Machine-learning estimates, not calculations

film of cubic BaMoO$_3$(111) on tetragonal TiSb$_2$(110)
functional: ML-r²SCAN+rVV10
work of separation (WoS): 2.4 J/m^2

film of hcp Os(0001) on hexagonal AlN(0001)A
functional: ML-r²SCAN+rVV10
remark: this method failed a lab check: work of separation
work of separation (WoS): 3.1 J/m^2

Cmcm ZrGe2(021) on Fm-3m Co(100)
functional: ML-r²SCAN+rVV10
work of separation (WoS): 3 J/m^2

film of bcc K(100) on kesterite Cu$_2$ZnSnS$_4$(001)
functional: ML-r²SCAN+rVV10
remark: this method failed a lab check: work of separation
work of separation (WoS): 1.9 J/m^2

film of B2 YAg(110) on anti-Ruddlesden-Popper Ca$_4$P$_2$O(001)
functional: ML-r²SCAN+rVV10
remark: this method failed a lab check: work of separation
work of separation (WoS): 1 J/m^2

Pt(111) deposited on Zr-terminated SrZrO$_3$(010) (orthorhombic perovskite structure)
functional: ML-r²SCAN+rVV10
remark: this method failed a lab check: a work of adhesion's change between two substrates
interfacial cleavage energy: 1.5 J/m^2

film of hexagonal ScTe(10$\bar{1}$0) on tetragonal La$_2$O$_2$Te(101)
functional: ML-r²SCAN+rVV10
remark: this method failed a lab check: work of separation
work of separation (WoS): 0.7 J/m^2

film of C15 NdPt$_2$(111) on fcc Al(111)
functional: ML-r²SCAN+rVV10
work of separation (WoS): 3.4 J/m^2

film of cubic VN(100) on L12 VIr$_3$(100)
functional: ML-r²SCAN+rVV10
work of separation (WoS): 3.3 J/m^2

P6322 Ni3N(10-11) on P63/mmc Os(10-11)
functional: ML-r²SCAN+rVV10
work of separation (WoS): 5.2 J/m^2

film of cubic Cu$_3$Au(110) on tetragonal CoSn$_2$(110)
functional: ML-r²SCAN+rVV10
work of separation (WoS): 2.3 J/m^2

R-3m Y2C(0001) on P-3m1 ZrSe2(0001)
functional: ML-r²SCAN+rVV10
remark: this method failed a lab check: work of separation
work of separation (WoS): 2.2 J/m^2

film of hexagonal TaSi$_2$(10$\bar{1}$0) on cubic LiBr(110)
functional: ML-r²SCAN+rVV10
remark: this method failed a lab check: work of separation
work of separation (WoS): 0.7 J/m^2

film of tetragonal HfH$_2$(101) on tetragonal LuPO$_4$(110)
functional: ML-r²SCAN+rVV10
remark: this method failed a lab check: work of separation
work of separation (WoS): 1.1 J/m^2

film of tetragonal Cu$_2$ZnSiTe$_4$(110) on perovskite LaLuO$_3$(001)
functional: ML-r²SCAN+rVV10
work of separation (WoS): 0.9 J/m^2

film of 4H SiC(0001)B on tetragonal RbAlF$_4$(100)
functional: ML-r²SCAN+rVV10
work of separation (WoS): 1 J/m^2

film of hexagonal CdSe(11$\bar{2}$0) on trigonal Sm$_2$O$_2$S(0001)
functional: ML-r²SCAN+rVV10
work of separation (WoS): 0.6 J/m^2

Ta(110) deposited on B-terminated MgB$_2$(10$\bar{1}$4) (aluminium diboride structure)
functional: ML-r²SCAN+rVV10
remark: this method has passed no lab check, and failed one on pairs that react
interfacial cleavage energy: 3.4 J/m^2

film of hexagonal HfB$_2$(11$\bar{2}$0) on hexagonal Tm(10$\bar{1}$1)
functional: ML-r²SCAN+rVV10
work of separation (WoS): 3.9 J/m^2

Pm-3m TiRe(111) on P6/mmm BaAg5(0001)
functional: ML-r²SCAN+rVV10
work of separation (WoS): 2.8 J/m^2

Im-3m Li(110) on Pbcn AlTaO4(010)
functional: ML-r²SCAN+rVV10
remark: this method failed a lab check: work of separation
work of separation (WoS): 1.5 J/m^2

film of monoclinic ScNbO$_4$(11$\bar{1}$) on monoclinic Y$_2$Si$_2$O$_7$(010)
functional: ML-r²SCAN+rVV10
work of separation (WoS): 1.5 J/m^2

film of cubic LaRu$_2$(111) on hexagonal BeO(0001)B
functional: ML-r²SCAN+rVV10
remark: this method failed a lab check: work of separation
work of separation (WoS): 2.2 J/m^2

Cu$_3$Au(111) deposited on ThO$_2$(110) (fluorite structure)
functional: ML-r²SCAN+rVV10
remark: this method failed a lab check: a work of adhesion's change between two substrates
interfacial cleavage energy: 1 J/m^2